Surrogate-model predictions

Calculations on trigonal SiTe₂(011̄1) grown on rhombohedral CaPdF₆(112̄0) with surrogate r²SCAN+rVV10 (remark: this method failed a lab check: work of separation) yield a work of separation of 1.4 J/m².
With surrogate r²SCAN+rVV10, we obtain for body-centered cubic V(111) grown on hexagonal Ta₃AlC₂(0001) a work of separation of 4.7 J/m².
With surrogate r²SCAN+rVV10, we obtain for Pm-3m LaZn(100) on Fd-3m ZnFe2O4(100) (remark: this method failed a lab check: work of separation) a work of separation of 3.8 J/m².
With surrogate r²SCAN+rVV10, we obtain for CrB-type TaB(001) grown on tetragonal SrNb₄O₆(001) a work of separation of 2.5 J/m².
Calculations on hexagonal Nb₂GaC(0001) grown on trigonal BaMg₂As₂(101̄1) with surrogate r²SCAN+rVV10 (remark: this method failed a lab check: work of separation) yield a work of separation of 1.8 J/m².
With surrogate r²SCAN+rVV10, we obtain for B35 CoSn(101̄0) grown on trigonal Ag₂BaS₂(101̄1) (remark: this method failed a lab check: work of separation) a work of separation of 1.2 J/m².
With surrogate r²SCAN+rVV10, we obtain for tetragonal TaO₂(100) grown on trigonal SiO₂(101̄1) (remark: this method failed a lab check: work of separation) a work of separation of 2.4 J/m².
With surrogate r²SCAN+rVV10, we obtain for tetragonal Hf₂Ge(101) grown on body-centered cubic K(100) a work of separation of 0.7 J/m².